Q: What does ML-r²SCAN+rVV10 give for Rb₁₉Zr₃As₄Se₁₁ in P1, no. 1?
A: The formation enthalpy is -1.24 eV atom⁻¹.

Task: estimate the ML-r²SCAN+rVV10 result for silicon calcium aluminum oxide glass (Ca/(Si+Ca+Al) = 0.31, Al/(Si+Ca+Al) = 0.08) (remark: a learned potential made the glass).
Answer: elastic modulus (E) 70 GPa

Q: What does ML-HSE06+SOC give for the junction between In₀.₆₂₅Al₀.₃₇₅As₀.₆₈₇₅Sb₀.₃₁₂₅ and GaPSb (56.25% Sb) (substrate: InP(001)) (remark: this method failed a lab check)?
A: The conduction band lineup (GaP₀.₄₃₇₅Sb₀.₅₆₂₅ measured from In₀.₆₂₅Al₀.₃₇₅As₀.₆₈₇₅Sb₀.₃₁₂₅) is 0.28 eV.

Task: estimate the ML-DFT (r2SCAN) result for the (110) facet of AgTa₅S₈ in F4̄3m, no. 216.
Answer: surface energy 0.68 J/m2

Task: estimate the ML-DFT (r2SCAN) result for a neutral Ga vacancy in CaInGa in C2/m (Ga-rich).
Answer: formation enthalpy 0.98 eV

Q: What does ML-DD-RSH-CAM give for As replacing Te in beryllium telluride (BeTe) in Pnma, no. 62 (remark: further charges may be stable)?
A: The (+/0) thermodynamic transition level above the valence band edge is 0.03 eV.

Q: What does ML-hybrid DFT (HSE06) give for C replacing As in LaZnAsO in P4/nmm, no. 129 (remark: further charges may be stable)?
A: The (0/-) thermodynamic transition level above the valence band edge is 0.26 eV.

Q: What does ML-r²SCAN+rVV10 with HSE06 band edges give for a BaPdS₂(110) (Cmcm)/InSe(0001) (R3m) heterostructure?
A: The valence band lineup (BaPdS₂ measured from InSe) is 0.83 eV.